1. In(101)/1L WSSe (S side down): ML-r²SCAN+rVV10 unrelaxed work of separation 0.42 J/m²
2. Ta2Se/1L MoS2: ML-r²SCAN+rVV10 unrelaxed work of separation 0.35 J/m²
3. As(01-12)/1L MoSi2N4: ML-r²SCAN+rVV10 unrelaxed work of separation 0.32 J/m²
4. Pb(110)/1L PdSe2: ML-r²SCAN+rVV10 unrelaxed work of separation 0.53 J/m²
5. Ti2CCl2/1L MoS2: ML-r²SCAN+rVV10 unrelaxed work of separation 0.30 J/m²
6. monolayer SnSe on NiAl(110): ML-r²SCAN+rVV10 unrelaxed work of separation 1.24 J/m²
7. Fe(110)/1L SnSe2: ML-r²SCAN+rVV10 unrelaxed work of separation 5.06 J/m²
8. Cu(100)/1L ZrSe2: ML-r²SCAN+rVV10 unrelaxed work of separation 1.08 J/m²
9. Os(10-10)/1L PbI2: ML-r²SCAN+rVV10 unrelaxed work of separation 0.85 J/m²
10. NiSi2(111)/1L MoTe2: ML-r²SCAN+rVV10 unrelaxed work of separation 0.44 J/m²
11. Ag(111)/1L Bi2Te3: ML-r²SCAN+rVV10 unrelaxed work of separation 0.80 J/m²
12. Nb(100)/1L Bi2Te3: ML-r²SCAN+rVV10 unrelaxed work of separation 4.19 J/m²
13. Pt(111)/1L BiOCl: ML-r²SCAN+rVV10 unrelaxed work of separation 0.46 J/m²
14. HfSiS/1L WSSe (Se side down): ML-r²SCAN+rVV10 unrelaxed work of separation 0.30 J/m²
15. Pd(110)/1L SnO: ML-r²SCAN+rVV10 unrelaxed work of separation 2.58 J/m²
16. VTe2/1L BiOBr: ML-r²SCAN+rVV10 unrelaxed work of separation 0.23 J/m²
17. Tl(10-10)/1L MoSSe (S side down): ML-r²SCAN+rVV10 unrelaxed work of separation 0.47 J/m²
18. Zn(0001)/1L WSSe (S side down): ML-r²SCAN+rVV10 unrelaxed work of separation 0.45 J/m²
19. Ru(11-20)/1L h-BN: ML-r²SCAN+rVV10 unrelaxed work of separation 1.19 J/m²
20. monolayer ZrS2 on ZrC(100): ML-r²SCAN+rVV10 unrelaxed work of separation 0.90 J/m²
21. HfN(100)/1L arsenene: ML-r²SCAN+rVV10 unrelaxed work of separation 1.71 J/m²
22. monolayer Bi2Te3 on ZrSiTe: ML-r²SCAN+rVV10 unrelaxed work of separation 0.27 J/m²
23. TiN(100)/1L SnSe2: ML-r²SCAN+rVV10 unrelaxed work of separation 1.16 J/m²
24. Ta(100)/1L BiOBr: ML-r²SCAN+rVV10 unrelaxed work of separation 0.90 J/m²
25. Cu3Au(111)/1L MoSSe (S side down): ML-r²SCAN+rVV10 unrelaxed work of separation 0.85 J/m²
26. Ni(111)/1L GeSe: ML-r²SCAN+rVV10 unrelaxed work of separation 2.09 J/m²
27. TaS2/1L PtS2: ML-r²SCAN+rVV10 unrelaxed work of separation 0.29 J/m²
28. TiN(100)/1L ZrNCl: ML-r²SCAN+rVV10 unrelaxed work of separation 0.80 J/m²
29. monolayer PbI2 on TaSe2: ML-r²SCAN+rVV10 unrelaxed work of separation 0.20 J/m²
30. Sn(101)/1L GeSe: ML-r²SCAN+rVV10 unrelaxed work of separation 0.51 J/m²
31. AuIn2(111)/1L GeSe: ML-r²SCAN+rVV10 unrelaxed work of separation 0.65 J/m²
32. Pb(111)/1L PdSe2: ML-r²SCAN+rVV10 unrelaxed work of separation 0.48 J/m²